Formula & Space group & Theory & Estimated band gap [eV] \\
\hline
Ca2NbO4 (calcium niobium oxide) & I4/mmm & ML-r2SCAN & 0.00 \\
Y3AgSnS7 (yttrium silver tin sulfide) & P63 & ML-r²SCAN+rVV10 & 2.01 \\
Ag2GaBO4 & P-3m1 & ML-r2SCAN & 1.35 \\
Ba2SnGeN4 & P312 & ML-r²SCAN+rVV10 & 1.75 \\